Estimates for ideal, clean interfaces

| compound | functional | remark | separation work [J m-2] |
|---|---|---|---|
| I4/mcm Mo<sub>5</sub>Si<sub>3</sub> (100) grown on Fm-3m Mg<sub>2</sub>Sn (110) | ML-predicted r²SCAN+rVV10 | this method failed a lab check: work of separation | 2.24 |
| Fm-3m PbTe (100) grown on Aea2 Si<sub>2</sub>CN<sub>4</sub> (100) | ML-predicted r²SCAN+rVV10 | - | 0.68 |
| Fd-3m Y2Ti2O7(110) on C2221 Y3TaO7(100) | ML-predicted r²SCAN+rVV10 | - | 2.48 |
| I4/mcm Ta2B(101) on Fm-3m Au(111) | ML-predicted r²SCAN+rVV10 | - | 3.6 |